Estimates for ideal, clean interfaces

formula; theory; remark; ideal work of separation (W_sep) [J/m2]
Cu6Sn5(001) deposited on diplatinum silicide (100); estimated r2SCAN+rVV10; -; 2.36
SrZrN2(10-14) deposited on SrN2O6(100); estimated r2SCAN+rVV10; -; 0.6
P-6m2 WC(11-20) on I41md NbP(001); estimated r2SCAN+rVV10; -; 4.57
AuSn4(001) deposited on VTc(100); estimated r2SCAN+rVV10; -; 3.3
MgAu(100) deposited on tellurium(10-10); estimated r2SCAN+rVV10; this method failed a lab check: work of separation; 1.71
niobium(100) deposited on SrAgP(10-12); estimated r2SCAN+rVV10; this method failed a lab check: work of separation; 2.29
scandium diboride (0001) deposited on lutetium monosulfide (100); estimated r2SCAN+rVV10; -; 3.63
I4/mmm MoSi2(110) on Cmce Ga(001); estimated r2SCAN+rVV10; -; 2.25
LaPb3(111) deposited on AlB2-type yttrium disilicide (11-20); estimated r2SCAN+rVV10; -; 1.27
Ta4N5(001) deposited on Ti5Si4(101); estimated r2SCAN+rVV10; -; 2.65
technetium(10-11) deposited on titanium nitride (100); estimated r2SCAN+rVV10; -; 3.03
neodymium scandate (001) deposited on Bi2Al4O9(100); estimated r2SCAN+rVV10; -; 0.74
Ti5Si4(001) deposited on NbIr3(110); estimated r2SCAN+rVV10; -; 5.05
hexagonal lanthanum(0001) deposited on strontium oxide (100); estimated r2SCAN+rVV10; this method failed a lab check: work of separation; 0.9
mercuric fluoride (111) deposited on LiC(101); estimated r2SCAN+rVV10; -; 0.86
Ta2GaC(0001) deposited on cubic hafnium oxide (111); estimated r2SCAN+rVV10; this method failed a lab check: work of separation; 1.86
Ba2HfS4(001) deposited on iron diselenide (010); estimated r2SCAN+rVV10; -; 0.51
Pm-3m BaMoO3(111) on Fd-3m LaPt2(111); estimated r2SCAN+rVV10; -; 4.15
Zr3GeO8(001) deposited on cadmium uranate (010); estimated r2SCAN+rVV10; -; 0.87
gallium fluoride (10-14) deposited on aluminum antimonide (110); estimated r2SCAN+rVV10; -; 1.14
SiGe(110) deposited on monoclinic alumina(100); estimated r2SCAN+rVV10; -; 0.31
dicobalt boride (211) deposited on gallium(III) selenide (010); estimated r2SCAN+rVV10; this method failed a lab check: work of separation; 1.46
palladium(110) deposited on silver metagermanate (010); estimated r2SCAN+rVV10; this method failed a lab check: work of separation; 1.99
dimolybdenum carbide (010) deposited on lithium(110); estimated r2SCAN+rVV10; -; 2.63